A fitted model's guesses for real and hypothetical materials (not calculations):

[ML-r2SCAN+rVV10] a-(Nb2O5)0.361(ZrO2)0.476(BaO)0.163 (remark: a learned potential made the glass): formation energy = -3.20 eV/atom
[ML-r2SCAN] a-Y0.78Ta0.22O0.878N0.561 (remark: a learned potential made the glass): static dielectric constant = 21.4
[ML-r2SCAN with HSE06 band edges] ZnO (0001)–Ti3Rh5 interface (remark: this method failed a lab check): electron barrier = -0.66 eV
[ML-r2SCAN+rVV10] GaAl7Te12 [Pm]: mean lattice thermal conductivity with one isotope of each element at 300 K by the Boltzmann equation in r2SCAN = 2.29 W/(m K)
[ML-r2SCAN with HSE06 band edges] Si (110)–GdB6 interface (remark: this method failed a lab check; 4f levels left out): electron barrier = 0.41 eV
[ML-HSE06] VNi3Bi3O8F4 [No. 2]: estimated band gap = 3.08 eV
[ML-r2SCAN] SiTiZnAl [No. 99]: shear modulus = 78 GPa
[ML-r2SCAN] CaNiSn [Pnma], neutral Sn vacancy, Sn-rich: formation energy = 2.68 eV
[ML-r2SCAN+rVV10 with HSE06 band edges] monolayer Bi2Se3 on VS2 (remark: this method failed a lab check): electron barrier = 0.09 eV
[ML-HSE06] a-Ga9As25Se18S48 (at.%) (remark: a learned potential made the glass): estimated gap without tail states = 2.27 eV
[ML-r2SCAN] Hf8Co3PbAu3 [No. 65]: plasma frequency = 2.51 eV
[ML-r2SCAN] LaNiGa [No. 14]: plasma frequency = 2.13 eV
[ML-r2SCAN] ZnCuPtO4 [No. 15]: bulk modulus = 165 GPa
[ML-r2SCAN] TaVPN5 [No. 2]: electron effective mass = 1.40 electron masses
[ML-r2SCAN+rVV10] hexagonal WS2 (0001) grown on monoclinic TaSe3 (001) (remark: this method failed a lab check): work of separation = 0.27 J/m²
[ML-r2SCAN+D3] a-Ge11Si6As24Te59 (at.%) (remark: a learned potential made the glass): formation energy = 0.08 eV/atom
[ML-HSE06 + SOC] In0.625Al0.1875Ga0.1875As–Ga0.375In0.625As heterointerface (substrate: GaSb(001)) (remark: this method failed a lab check): hole barrier from the first layer into the second = -0.10 eV
[ML-r2SCAN+rVV10] NaYSn3Se2S6 [No. 164]: bulk modulus = 36.3 GPa
[ML-r2SCAN] Fe2Ni [Pnma], Ni and Fe on each other's sites, charge: 0: energy to exchange two nearby atoms = 0.04 eV
[ML-RPBE] Zn3Tc2Tl [No. 123], (001) face: adsorption energy of OH by RPBE = 0.29 eV
[an ML model of the study of adsorption in HSE06+D4 (starting from r2SCAN's structures)] Pt8Ge5As3S8 [No. 1], (1-11) face: adsorption energy of OH by HSE06+D4 = -0.17 eV
[ML-HSE06] Pb(IO3)2 (lead iodate) [No. 60]: electronic permittivity = 4.46
[ML-r2SCAN] MnNi5 [No. 51]: formation energy = -0.10 eV per atom
[ML-r2SCAN] La54Ti16Si30 metallic glass (at.%) (remark: a learned potential made the glass): density = 5.52 g/cm³
[ML-HSE06 + SOC] CdSe0.5S0.5–InSb heterointerface (substrate: InAs(110)) (remark: this method failed a lab check): hole barrier from the first layer into the second = -1.98 eV
[ML-HSE06] Sm2Ni3Si5 [No. 72] (remark: 4f levels left out): estimated band gap = 0.00 eV
[ML-r2SCAN with HSE06 band edges] Ga2S3 (gallium(III) sulfide) [No. 12], Si_Ga (remark: further charges may be stable): transition level above valence band (+1/0) = 2.10 eV
[ML-r2SCAN] amorphous SiO2/HfO2 stack with an oxide layer whose cations are 50% calcium and 50% tungsten at a combined areal density of 10.9×10¹⁴ cm⁻² (remark: a learned potential made the glass; this method failed a lab check; the HfO2 is largely crystalline): threshold shift = -0.493 V
[ML-r2SCAN] Ca3Si2Sb2As4Pb [P4mm]: shear modulus = 26.4 GPa
[ML-r2SCAN] SnTiO4 [No. 109]: electron effective mass = 1.22 electron masses
[ML-r2SCAN+rVV10] NiAl (110)–anatase-type TiO2 (101) interface (remark: this method failed a lab check): work of separation = 0.85 J/m²
[ML-r2SCAN and r2SCAN+rVV10] Gd2Bi4Se2S6O [No. 1]: static dielectric constant = 52.9